These calculated values have been blurred a little, so none is exact

- h-BN, B vacancy: approximate HSE06 (remark: v_B can rearrange into a lower defect) 0/-1 ionization level above the VBM 1.5 eV